Cd$_{2}$PdPuO$_{6}$ (#12) / ML-DFT (r2SCAN) / estimated least direct gap: 0.7 eV